the AlGaN2(0001)/ZrSi2 interface was studied in ML-r2SCAN with HSE06 band edges (remark: this method failed a lab check), where its electron Schottky barrier equals 1.11 eV.